Estimated by a model fitted to DFT

compound & method & work per unit area to separate the interface into two free surfaces [J m-2] \\
\hline
BaMg$_2$P$_2$ (0001) [P-3m1]/CaZnF$_4$ (001) [I4$_1$/a] interface & ML-estimated r2SCAN+rVV10 & 0.98 \\